Properties predicted by machine learning for materials that may not exist (not calculations).

crystal	symmetry	case	theory	remark	result
In0.625Ga0.375As0.1875P0.8125/In0.6875Ga0.3125As on InP(001)	-	-	ML-HSE06 + spin-orbit coupling	this method failed a lab check	hole barrier from the first layer into the second layer -0.3 eV
YZrN2	R-3m	(10-11) surface	ML-r2SCAN	-	WF 2.8 eV
Al3V2GaRu6O24	Cm, #8	(021)-oriented surface	ML-BEEF-vdW, on RPBE's structures	-	adsorption energy ΔE_ads of HCOO calculated with the BEEF-vdW functional -1.1 eV
Li2MgZrO4	Imm2, #44	-	ML-HSE06	-	optical permittivity ε_opt 3.5
tetragonal CdSnAs2(110) grown on monoclinic LaTaO4(100)	-	-	ML-r²SCAN+rVV10 with HSE06 band edges	-	hole barrier from the film into the substrate 3.4 eV
AgAu3O2	R-3m, #166	(10-110)-oriented surface	ML-r²SCAN+U	-	VBM depth below vacuum 5.7 eV
Rh dissolved in Cu at 650 K	-	-	ML-r2SCAN	-	ΔG_seg at grain boundaries -0.1 eV
Ti4AlB4	Immm, #71	-	ML-r2SCAN	-	bulk modulus 191 GPa
Sr3SnS	R-3m, #166	-	ML-HSE06	-	estimated bandgap energy 0.5 eV
amorphous B53Si25W22 oxide	-	-	ML-r²SCAN+rVV10	a learned potential made the glass	Young's modulus 36 GPa
FeSi3	Immm, #71	-	ML-r2SCAN	-	bulk modulus 163 GPa
amorphous Ti60As31Y9 oxide	-	-	ML-r2SCAN	a learned potential made the glass	formation energy -2.6 eV per atom
CsSeCP	Pnma, #62	missing C atom	ML-HSE06	further charges may be stable	(0/-) thermodynamic transition level above the valence band edge 2.6 eV
Rb6Np2Bi2Te9	P-6m2	-	ML-r²SCAN+rVV10	-	rigidity modulus 14 GPa
Zr2Ta2NbAl15	P4/mmm, #123	-	ML-r2SCAN	-	electrical resistivity at 300 K 18 uOhm cm
NaBa4Sb3S12	Im-3m	-	ML-r2SCAN	-	electron effective mass 0.22 m_0
ZrB12/Si(001) interface, with segregated S	-	-	ML-r²SCAN with HSE06 band edges	this method failed a lab check	φ_Bn 0.3 eV
K2Ag2GeS4	Fddd	(100) surface	ML-r²SCAN+rVV10	-	E_surf 0.4 J/m²
Li2ZrMoO6	R3	-	ML-r²SCAN+U, with HSE06's ε∞	-	static dielectric constant κ 33
Au(111)/Hf-terminated HfB2(0001) stack	-	-	ML-r²SCAN+rVV10	this method failed a lab check	W_sep 4.3 J/m²
Bi3Zn2Ta3O14	R-3m, #166	(11-20)-oriented surface	ML-r2SCAN	-	VBM depth below vacuum 5.9 eV
IrW on amorphous ZrO2	-	-	ML-r2SCAN	a learned potential made the glass	unrelaxed W_sep 3.0 J/m²
lithium manganese phosphate	Cc, #9	-	ML-r²SCAN+U	-	rigidity modulus 35 GPa
SrLaAlTaO5N	Imm2, #44	-	ML-r2SCAN	-	ΔH_f -3.1 eV per atom
MoOsGe	P-62m, #189	-	ML-r2SCAN	-	ΔH_f 0.1 eV per atom
SiBON glass (25 at.% Si, 13.5 at.% B, 44.3 at.% O and 17.2 at.% N)	-	-	ML-r²SCAN with HSE06's shift	a learned potential made the glass; this method failed a lab check	estimated optical gap E_opt from Tauc extrapolation 5.5 eV
Bi6WO12	R-3	N on O's site, in the growth that favours it most	ML-r²SCAN+rVV10 with HSE06 band edges	further charges may be stable	formation energy with the Fermi level at midgap 2.4 eV
tungsten titanium oxide glass (Ti/(W+Ti) = 0.25)	-	-	ML-r²SCAN+rVV10	a learned potential made the glass	formation energy -2.4 eV per atom
AlSrSiON glass (25 at.% Al, 12 at.% Sr, 6 at.% Si, 47.9 at.% O and 9.1 at.% N)	-	-	ML-r²SCAN+rVV10	a learned potential made the glass	Young's modulus 101 GPa
NaF2	Pnna, #52	-	ML-HSE06	-	optical permittivity ε_opt 2.1
AgBiCu15In8Al7Te32	P1	(1-11) surface	ML-r2SCAN	-	E_surf 0.3 J/m²
In2Pb	P-3m1	-	ML-r2SCAN	-	estimated bandgap energy 0.0 eV